Learned estimates of DFT results (not first-principles results):

Calculations on the (01-12) surface of ZnF2 (space group P3121) with ML-r2SCAN+U yield a surface formation energy of 0.5 J m-2.